Estimated by a model fitted to DFT

compound; symmetry; case; theory; remark; result
Cu2O; Pn-3m; Sn on Cu's site next to Ta on Cu's site; surrogate hybrid DFT (HSE06); shallow levels aren't counted; transition level below conduction band (+3/+2) 1.61 eV
Si (silicon); -; substitutional carbon neighboring substitutional silver (CSi–AgSi); ML-predicted hybrid DFT (HSE06); shallow levels aren't counted; transition level below conduction band (0/-1) 0.49 eV
4H-silicon carbide; -; iron interstitial defect neighboring the carbon vacancy (Feᵢ–V(C)); ML-predicted hybrid DFT (HSE06); shallow levels aren't counted; transition level below conduction band (+1/0) 1.41 eV
monoclinic hafnium dioxide; P2₁/c; tantalum substitutional on hafnium neighboring a niobium substitutional on hafnium (TaHf–NbHf); surrogate hybrid DFT (HSE06); shallow levels aren't counted; transition level below conduction band (-1/-2) 0.31 eV
alpha-quartz silicon dioxide; -; gallium substitutional on silicon neighboring a beryllium substitutional on silicon (GaSi–BeSi); surrogate hybrid DFT (HSE06); shallow levels aren't counted; transition level below conduction band (0/-1) 5.81 eV
InP (indium(III) phosphide); -; cadmium substitutional on indium neighboring an arsenic substitutional on indium (CdIn–AsIn); ML-hybrid DFT (HSE06); shallow levels aren't counted; transition level below conduction band (0/-1) 0.17 eV
wurtzite ZnO; P63mc; B on Zn's site next to N on O's site; ML-estimated hybrid DFT (HSE06); shallow levels aren't counted; transition level below conduction band (+3/+1) 2.09 eV
Ge (germanium); -; substitutional tellurium neighboring substitutional phosphorus (TeGe–PGe); ML-hybrid DFT (HSE06); shallow levels aren't counted; transition level below conduction band (+2/+1) 0.6 eV